Surrogate-model predictions

surrogate r2SCAN+rVV10 gives FeRh(110) (Pm-3m) covered by Cu3Au(100) (Pm-3m) a work of interfacial separation of 3.6 J/m². surrogate r2SCAN+rVV10 gives Mo(100) (Im-3m) covered by Nb2AlC(0001) (P63/mmc) a work of interfacial separation of 4.9 J/m². surrogate r2SCAN+rVV10 gives Ru(0001) on GaN(10−10) (wurtzite structure) (remark: this method failed its lab check) a work of separation (WoS) of 2.6 J/m². surrogate r2SCAN+rVV10 predicts that Bi(0001) (R-3m) covered by SrGa4(101) (I4/mmm) has a work of interfacial separation of 0.8 J/m². surrogate r2SCAN+rVV10 gives BaTiO3(100) (P4mm) covered by Ti3AlN(100) (Pm-3m) (remark: this method failed a lab check: work of separation) a work of interfacial separation of 3.8 J/m². surrogate r2SCAN+rVV10 predicts that ZnS(0001)A (P63mc) [4H polytype] covered by FePt(100) (P4/mmm) (remark: this method failed a lab check: work of separation) has a work of interfacial separation of 1.3 J/m². surrogate r2SCAN+rVV10 predicts that W(111) (Im-3m) covered by NiSi2(111) (Fm-3m) has a work of interfacial separation of 4.2 J/m². surrogate r2SCAN+rVV10 predicts that the ZrO2(001) (baddeleyite type)–Rh(111) interface (remark: this method failed a lab check: a work of adhesion's change between two substrates) has a work of separation (WoS) of 1.6 J/m².